Every entry in this file is a machine-learned estimate of what the listed functional would return, not a calculated or measured result. Some random noise has been added.

The pair binding energy (energy of the isolated neutral defects minus that of the neutral pair) obtained with estimated HSE06 for one Al atom in an interstitial position and substitutional La in adjacent positions in the germanium lattice is about 2.18 eV.
With the estimated r2SCAN+rVV10 functional, the work of separation (relaxed separated slabs minus the joined interface, per unit area, with the impurity on its preferred side) for Ag(111) on baddeleyite-type HfO2(001) with Cl impurities at 8.2e14 cm⁻² between them (remark: this method failed a lab check: a work of adhesion's change between two substrates) works out to about 0.7 J/m2.
The impurity-modified work of separation that estimated r2SCAN assigns to Cr(110) in contact with ZrO2(111) (baddeleyite structure) across an interface containing a sheet density of 4.0e14 Zr atoms per cm² (remark: not checked against measurements) is about 1.2 J/m2.
Result for Al(001)/TiSi2(001) (C49 structure) with 13.7 C atoms per square nanometre between film and substrate (remark: not checked against measurements), estimated r2SCAN level, impurity-modified work of separation: about 1.3 J/m2.
Our estimated r2SCAN estimate of the relaxed work of adhesion for a film of Au(111) on TaSi2(11-21) (C40 structure) with C at 11.3 atoms per nm² at the interface (remark: not checked against measurements) is 0.7 J/m².
Density functional theory with estimated r2SCAN puts the interface segregation energy for a single Li interstitial where amorphous Zn0.7Zr0.3O1.3 meets Si(001) (remark: an idealized interface; a learned potential made the glass) at about -1.7 eV.
In the estimated r2SCAN+rVV10 description of the Ni(111)/corundum-type Al2O3(11-20) junction incorporating a sheet density of 8.4e14 H atoms per cm² (remark: this method failed a lab check: a work of adhesion's change between two substrates), the relaxed work of separation (cost per unit area of detaching the film, with the impurity on the more favourable face) is 0.77 J/m2.
The estimated r2SCAN number for the work of separation (relaxed, with the impurity staying on whichever surface gives the lower energy) of TiN(001) in contact with B-ended MgB2(0001) (aluminium diboride structure) across an interface containing 0.14 ML of B (remark: not checked against measurements) is about 1.47 J/m².
Note on cubic BN containing an interstitial Cr atom and an extra O atom between lattice sites as nearest neighbours: neutral-state binding energy with estimated HSE06 is 3.98 eV.
The estimated r2SCAN dopant segregation energy (best interface site relative to the semiconductor interior, negative if the interface is preferred) for the V2C/Si(001) heterointerface hosting interstitial Co (remark: an idealized interface) is -2.1 eV.
The short answer is that the estimated r2SCAN relaxed interfacial work of separation for rhombohedral trifluoride-type AlF3(11-20) covered first with S impurities at 1.2e15 cm⁻² and then with Ni(111) (remark: not checked against measurements) is 0.0 J/m2.
The segregation energy per dopant atom that estimated r2SCAN assigns to the S_i defect sitting between the Sb film and the Si(001) surface (remark: an idealized interface) is -2.12 eV.
